Estimates, from a fitted model

# ML-estimated ion-clamped dielectric constant; ML-estimated Debye temperature [K]; ML-estimated band gap [eV]
CdCl: 4.2 160 3.54
CdH₂: 5.2 243 3.41
K₂SbCl₇: 2.8 166 3.13
Mg(CdP)₂: 11 285 1.32
ErYO₃: 3.7 445 5.80
CsSm(MoO₄)₂ (P3̄m1, trigonal): 3.4 246 3.83
Sr₃Al₀.₀₃Fe₁.₉₇O₅Cl₂: 4.2 357 2.19
Pmmn FeSCl: 5.9 252 1.73